Predictions of a model fitted to DFT for known or invented materials (not first-principles results):

[ML-r2SCAN meta-GGA] Cu, isolated N impurity: heat of solution with respect to the pure elemental solute = 2.05 eV
[ML-r2SCAN meta-GGA] Ru4CoAl2(01-15) slab in R-3m: work function φ = 4.74 eV
[ML-r2SCAN meta-GGA] MgBe2C2 in P-3m1: bulk resistivity at room temperature = 16.6 μΩ cm
[ML-HSE06 + SOC] Al0.125Ga0.875As0.5625Sb0.4375/AlAs interface on GaAs0.375Sb0.625(001) (remark: this method failed a lab check): CBM of AlAs relative to Al0.125Ga0.875As0.5625Sb0.4375 = 0.10 eV
[ML-HSE06 hybrid DFT] ordered CdGe0.5Si0.5P2 in I-4: high-frequency dielectric constant ε_∞ = 9.5
[ML-r2SCAN meta-GGA] MgIr2S4(331) slab in Fd-3m, from the bulk band edges: ionisation energy = 5.33 eV
[ML-r2SCAN meta-GGA] NbMgB in Pmma, (001) surface: γ_surf = 0.91 J m⁻²
[ML-r²SCAN with HSE06 band edges] ZrPt3 on 3C-SiC (110) (remark: this method failed a lab check): electron injection barrier = 0.63 eV
[ML-r²SCAN+U] V2Ga2NiO9 in Pc: G-modulus = 58 GPa
[ML-r2SCAN meta-GGA] Rb3Ba2AgGe4Sb3 in P21/c: formation energy from the elements = -0.55 eV atom⁻¹
[ML-r²SCAN with HSE06's shift] amorphous Al0.44Lu0.29Hf0.18Sc0.09O1.59 (remark: a learned potential made the glass; this method failed a lab check): predicted Tauc gap = 5.71 eV
[ML-r²SCAN, quasi-harmonic to first order] Ca2Al2Pb3 in Cm: mean linear thermal expansion coefficient at room temperature from r2SCAN = 18.6 ppm/K